Surrogate-model predictions

ML-r2SCAN+rVV10 run on P63/mmc Tb(0001) on P-6m2 GaSe(0001) (remark: this method failed a lab check: work of separation) finished: work of separation = 1.72 J/m²
ML-r2SCAN+rVV10 run on R-3c ZnCO3(10-14) on R-3c AlF3(01-12) finished: work of separation = 0.79 J/m²